Surrogate-model predictions

At the ML-estimated r2SCAN+rVV10 level, Im-3m Na (100) on a P6_3/mmc InGaO3 (11-20) substrate (remark: this method failed a lab check: work of separation) shows an interfacial work of separation of 2.2 J/m².
At the ML-estimated r2SCAN+rVV10 level, Fm-3m Ni (110) on a Pm-3m CoAl (110) substrate shows an interfacial work of separation of 4.2 J/m².